Values estimated by a neural network for materials that may not exist (not first-principles results).

FrY<sub>3</sub>Ag<sub>2</sub>F<sub>12</sub> [P2<sub>1</sub>/c] by ML-r2SCAN -> gap slope with pressure -6 meV/GPa
Ba2CeHfN4 [Pc] by ML-r2SCAN -> gap slope with pressure 8 meV/GPa
K<sub>3</sub>LiPt<sub>2</sub>F<sub>12</sub> [P2<sub>1</sub>2<sub>1</sub>2<sub>1</sub>] by ML-r2SCAN -> gap slope with pressure 7 meV/GPa
SrScO(BO3) [Pnma] by ML-r2SCAN -> gap slope with pressure 29 meV/GPa
BaAg<sub>2</sub>HfF<sub>8</sub> [P2/m] by ML-r2SCAN -> gap slope with pressure 1 meV/GPa
In7S10 [R32] by ML-r2SCAN -> gap slope with pressure 27 meV/GPa
Ba<sub>6</sub>Hf<sub>3</sub>Sc<sub>7</sub>Ru<sub>3</sub>O<sub>30</sub> [P2<sub>1</sub>/m] by ML-r2SCAN -> gap slope with pressure -6 meV/GPa
KSm<sub>3</sub>F<sub>10</sub> [Fm-3m] by ML-r2SCAN (remark: 4f levels left out) -> gap slope with pressure 23 meV/GPa
HgGa4As4Se [R3m] by ML-r2SCAN -> gap slope with pressure 92 meV/GPa
Ba<sub>3</sub>MgFe<sub>2</sub>O<sub>9</sub> [P6<sub>3</sub>/mmc] by ML-r2SCAN -> gap slope with pressure 20 meV/GPa
Pb<sub>4</sub>Zr<sub>3</sub>TiO<sub>12</sub> [R3c] by ML-r2SCAN -> gap slope with pressure -11 meV/GPa
Cs<sub>3</sub>Ag<sub>2</sub>ScCl<sub>8</sub> [P-3m1] by ML-r²SCAN+rVV10 -> gap slope with pressure -19 meV/GPa
Bi3TeO8 [P2] by ML-r²SCAN+U -> gap slope with pressure -4 meV/GPa
Ca<sub>2</sub>Eu<sub>4</sub>Br<sub>3</sub>Cl<sub>3</sub>F<sub>6</sub> [P3m1] by ML-r2SCAN -> gap slope with pressure -9 meV/GPa
PbZn<sub>5</sub>S<sub>6</sub> [C2/m] by ML-r²SCAN+rVV10 -> gap slope with pressure -21 meV/GPa
Mg2ScO2(BO3) [Pbam] by ML-r2SCAN -> gap slope with pressure 13 meV/GPa
BaY<sub>2</sub>MnS<sub>5</sub> [I4/mcm] by ML-r²SCAN+rVV10 -> gap slope with pressure -38 meV/GPa
MgZrCl<sub>6</sub> [Fm-3m] by ML-r²SCAN+U -> gap slope with pressure -15 meV/GPa
ZnScCrO<sub>4</sub> [Imma] by ML-r2SCAN -> gap slope with pressure 8 meV/GPa
LaIn(BO<sub>3</sub>)<sub>2</sub> [R-3] by ML-r2SCAN -> gap slope with pressure 58 meV/GPa
Mn2ZrO4 [P4122] by ML-r²SCAN+U -> gap slope with pressure -15 meV/GPa
Y<sub>2</sub>AgCuO<sub>4</sub> [P-6m2] by ML-r2SCAN -> gap slope with pressure 19 meV/GPa
Lu3NaO6 [P-1] by ML-r2SCAN -> gap slope with pressure 20 meV/GPa
LaNiF6 [R-3] by ML-r²SCAN+U -> gap slope with pressure -28 meV/GPa
Sc3BiAs2O11 [P-1] by ML-r2SCAN -> gap slope with pressure 19 meV/GPa
MgCu<sub>4</sub>(PO<sub>4</sub>)<sub>4</sub> [P-1] by ML-r²SCAN+U -> gap slope with pressure 0 meV/GPa
NaLi<sub>3</sub>GeO<sub>4</sub> [I4/m] by ML-r2SCAN -> gap slope with pressure 53 meV/GPa
CsRbLu<sub>2</sub>Be<sub>2</sub>F<sub>12</sub> [P2<sub>1</sub>/m] by ML-r2SCAN -> gap slope with pressure 100 meV/GPa
NaCuSnTe<sub>2</sub> [Pnma] by ML-r2SCAN -> gap slope with pressure 26 meV/GPa
Ca2ZnTiS5 [No. 36] by ML-r2SCAN -> gap slope with pressure -48 meV/GPa
Na<sub>2</sub>FeGeO<sub>4</sub> [P2<sub>1</sub>/c] by ML-r²SCAN+U -> gap slope with pressure 22 meV/GPa